Machine-learning estimates (not simulated directly).

formula & method & remark & result \\
\hline
β-Al$_{0.5}$In$_{0.25}$Ga$_{1.25}$O$_{3}$–β-(Al$_{0.75}$Ga$_{0.25}$)$_{2}$O$_{3}$ heterointerface, (010) orientation, at the in-plane lattice constant of β-Al$_{1.25}$Ga$_{0.75}$O$_{3}$ & an ML model of a dielectric-dependent hybrid+SOC & this method failed a lab check & VBM of β-Al$_{0.5}$In$_{0.25}$Ga$_{1.25}$O$_{3}$ relative to β-Al$_{1.5}$Ga$_{0.5}$O$_{3}$ 0.31 eV \\
β-(Al$_{0.125}$Ga$_{0.875}$)$_{2}$O$_{3}$–β-Ga$_{2}$O$_{3}$ heterointerface, (010) orientation, at the in-plane lattice constant of β-AlGaO$_{3}$ & an ML model of a dielectric-dependent hybrid+SOC & this method failed a lab check & VBM of β-Al$_{0.25}$Ga$_{1.75}$O$_{3}$ relative to β-Ga$_{2}$O$_{3}$ 0.04 eV \\
BiGaO$_{3}$–BaTiO$_{3}$ heterointerface, (001) orientation, at the in-plane lattice constant of KTaO$_{3}$ & an ML model of a dielectric-dependent hybrid+SOC & this method failed a lab check & VBM of BiGaO$_{3}$ relative to BaTiO$_{3}$ 0.64 eV \\
La$_{0.5}$Bi$_{0.5}$LuO$_{3}$–La$_{0.5}$Bi$_{0.5}$Al$_{0.25}$In$_{0.75}$O$_{3}$ heterointerface, (001) orientation, at the in-plane lattice constant of BaSn$_{0.5}$Ge$_{0.5}$O$_{3}$ & an ML model of a dielectric-dependent hybrid+SOC & this method failed a lab check & VBM of La$_{0.5}$Bi$_{0.5}$LuO$_{3}$ relative to La$_{0.5}$Bi$_{0.5}$Al$_{0.25}$In$_{0.75}$O$_{3}$ 0.30 eV \\
CaSnO3/La0.5Y0.5ScO3 on NaTaO3(001) & an ML model of a dielectric-dependent hybrid+SOC & this method failed a lab check & VBM of CaSnO$_{3}$ relative to La$_{0.5}$Y$_{0.5}$ScO$_{3}$ -0.98 eV \\
NaSbO3/K0.5Ag0.5Nb0.75Sb0.25O3 on SrTiO3(001) & an ML model of a dielectric-dependent hybrid+SOC & this method failed a lab check & VBM of NaSbO$_{3}$ relative to K$_{0.5}$Ag$_{0.5}$Nb$_{0.75}$Sb$_{0.25}$O$_{3}$ -1.02 eV \\
PbTiO3/PbSn0.25Ti0.75O3 on CaTiO3(001) & an ML model of a dielectric-dependent hybrid+SOC & this method failed a lab check & VBM of PbTiO$_{3}$ relative to PbSn$_{0.25}$Ti$_{0.75}$O$_{3}$ 0.07 eV \\
β-(Al$_{0.625}$Ga$_{0.375}$)$_{2}$O$_{3}$–β-Al$_{1.5}$In$_{0.25}$Ga$_{0.25}$O$_{3}$ heterointerface, (010) orientation, at the in-plane lattice constant of β-Al$_{0.5}$Ga$_{1.5}$O$_{3}$ & an ML model of a dielectric-dependent hybrid+SOC & this method failed a lab check & VBM of β-Al$_{1.25}$Ga$_{0.75}$O$_{3}$ relative to β-Al$_{1.5}$In$_{0.25}$Ga$_{0.25}$O$_{3}$ 0.13 eV \\